To the reader: each result here is what a machine-learned model estimates the named functional would give, not a calculation or measurement. Some random noise has been added.

The surrogate HSE06 data give the Eb (positive = bound) for neutral pair from neutral constituents for Cd on Ge's site next to O on Ge's site in diamond-cubic Ge (Fd-3m) as 2.4 eV.
For reference, the surrogate HSE06 interstitial trapping energy for interstitial carbon bound to a complex of one vacancy and two Sn on adjoining lattice sites in Ge (remark: all defects neutral) is about 4.58 eV.
Our surrogate HSE06 estimate of the capture energy (drop in energy on adding one neutral interstitial to the neutral cluster) for the complex formed when one niobium atom in an interstitial position joins the dopant-decorated vacancy Ga4V in diamond-cubic Ge (Fd-3m) is 2.41 eV.
Checked the surrogate HSE06 interstitial trapping energy for the Na_i defect trapped by a vacancy with one Te on neighbouring lattice sites in α-Ge (remark: all defects neutral) and got about 1.5 eV.
Note on nickel at an interstitial site attached to a vacancy whose nearest neighbours include two C in diamond-cubic Ge (Fd-3m): interstitial trapping energy (energy before capture minus energy after, neutral charge states throughout) with surrogate HSE06 is 3.3 eV.
Next is an oxygen substitutional on silicon neighboring an arsenic substitutional on silicon in zinc-blende SiGe (an ordered alloy), where surrogate HSE06 puts the pairing energy (positive if bound) for neutral defects at about 0.87 eV.
For reference, the surrogate HSE06 interstitial detachment energy (cost of moving the added interstitial far from the cluster, all species neutral) for an interstitial platinum atom bound to the vacancy-centred Te4V cluster in Si-I is 0.67 eV.
Surrogate HSE06 puts the binding energy (positive if they attract) (between neutral defects) for the nickel interstitial neighboring silver substituting for silicon in zinc-blende SiGe (ordered alloy phase) at about 1.76 eV.
Entry for an extra copper atom between lattice sites attached to a cluster of two Be substituted next to a vacancy in silicon: surrogate HSE06 trapping energy (energy released when the neutral cluster binds one more neutral interstitial) = 2.4 eV.
What does surrogate HSE06 give for the association energy (positive = bound) for neutral defects of O_Si-Pd_i in zinc-blende Si0.5Ge0.5 (an ordered alloy)? 1.6 eV.
With the surrogate HSE06 functional, the incremental interstitial binding energy for a complex of one vacancy and three N on adjoining lattice sites in α-Ge after capturing an interstitial aluminum atom (remark: all defects neutral) works out to 4.07 eV.
